Surrogate-model predictions

Pbam Pb3O4(100) on Fm-3m Rb2PtCl6(100) by ML-predicted r2SCAN+rVV10 -> ideal work of separation 0.21 J/m2
film of InBi(001) on ZnO2H2(101) by ML-predicted r2SCAN+rVV10 (remark: this method failed a lab check: work of separation) -> ideal work of separation 0.44 J/m2
film of LaCu2(0001) on SiS2(100) by ML-predicted r2SCAN+rVV10 (remark: this method failed a lab check: work of separation) -> ideal work of separation 1.32 J/m2
film of Dy(0001) on YbHg(111) by ML-predicted r2SCAN+rVV10 -> ideal work of separation 1.92 J/m2
film of Hf(0001) on ScGe(001) by ML-predicted r2SCAN+rVV10 -> ideal work of separation 2.81 J/m2
film of Ta2C(10-10) on TiIr3(100) by ML-predicted r2SCAN+rVV10 -> ideal work of separation 6.47 J/m2
MgF2(101) covered by Au(001) by ML-predicted r2SCAN+rVV10 (remark: this method failed a lab check: a work of adhesion's change between two substrates) -> ideal work of separation 0.47 J/m2
film of TiSi2(111) (Fddd) on CdO(100) by ML-predicted r2SCAN+rVV10 (remark: this method failed a lab check: work of separation) -> ideal work of separation 1.62 J/m2
film of Sr2SnS4(010) on Rb2Te(110) by ML-predicted r2SCAN+rVV10 -> ideal work of separation 0.56 J/m2
film of Ti5Si3(10-10) on TmOI(001) by ML-predicted r2SCAN+rVV10 (remark: this method failed a lab check: work of separation) -> ideal work of separation 0.92 J/m2
F-43m NdPdBi(110) on F-43m ZnTe(110) by ML-predicted r2SCAN+rVV10 -> ideal work of separation 0.93 J/m2
Co(0001) on Ta-ended TaN(0001) (ε-TaN structure) by ML-predicted r2SCAN+rVV10 (remark: this method has passed no lab check, and failed one on pairs that react) -> ideal work of separation 5.69 J/m2
Mo2N(101) covered by Cu(001) by ML-predicted r2SCAN+rVV10 (remark: this method has passed no lab check, and failed one on pairs that react) -> ideal work of separation 3.07 J/m2
film of BiTi8O7(010) on NbSe2(0001) by ML-predicted r2SCAN+rVV10 -> ideal work of separation 1.32 J/m2
film of Si2N2O(010) on NaNO3(0001) by ML-predicted r2SCAN+rVV10 -> ideal work of separation 1.31 J/m2
film of Cu2SnTe3(010) on LaOBr(001) by ML-predicted r2SCAN+rVV10 (remark: this method failed a lab check: work of separation) -> ideal work of separation 0.21 J/m2